According to ML-r²SCAN+rVV10, Fm-3m BaF2(110) on R-3m Bi2Se3(0001) (remark: this method failed a lab check) has an ideal work of separation of 0.23 J/m^2.

At the ML-r²SCAN+rVV10 level, ZrNi(110) (Pm-3m) covered by Pt(100) (Fm-3m), coincidence cell 3 (remark: this method failed a lab check) shows an ideal work of separation of 5.33 J/m^2.

At the ML-r²SCAN+rVV10 level, InF₃(11-20) (R-3c) covered by AlP(110) (F-43m) (remark: this method failed a lab check) shows an ideal work of separation of 1.72 J/m^2.

According to ML-r²SCAN+rVV10, Pd₃B(010) (Pnma) covered by TaP(001) (I4₁md) (remark: this method failed a lab check) has an ideal work of separation of 4.32 J/m^2.

According to ML-r²SCAN+rVV10, I4/mcm Ta2Si(101) on P42/nmc HfO2(001) (remark: this method failed a lab check) has an ideal work of separation of 2.06 J/m^2.

According to ML-r²SCAN+rVV10, Fm-3m K2Se(110) on P21/m ZrSe3(001) (remark: this method failed a lab check) has an ideal work of separation of 0.33 J/m^2.

According to ML-r²SCAN+rVV10, Y₂SiO₅(10-1) (C2/c) covered by IrO₂(110) (P4₂/mnm) (remark: this method failed a lab check) has an ideal work of separation of 1.58 J/m^2.

At the ML-r²SCAN+rVV10 level, NaCl(100) (Fm-3m) covered by ZnAl₂O₄(100) (Fd-3m) (remark: this method failed a lab check) shows an ideal work of separation of 0.95 J/m^2.

According to ML-r²SCAN+rVV10, PbZrO₃(100) (Pbam) covered by K₂SO₄(001) (Pnma) (remark: this method failed a lab check) has an ideal work of separation of 0.57 J/m^2.

At the ML-r²SCAN+rVV10 level, Fm-3m TaN(100) on Fd-3m La2Sn2O7(100) (remark: this method failed a lab check) shows an ideal work of separation of 2.18 J/m^2.

At the ML-r²SCAN+rVV10 level, Pt(100) (Fm-3m) covered by Ni₂In₃(0001) (P-3m1), coincidence cell 4 (remark: this method failed a lab check) shows an ideal work of separation of 3.65 J/m^2.

At the ML-r²SCAN+rVV10 level, TaIrTe₄(001) (Pmn2₁) covered by Pt₂Ge₃(100) (Pnma) (remark: this method failed a lab check) shows an ideal work of separation of 0.84 J/m^2.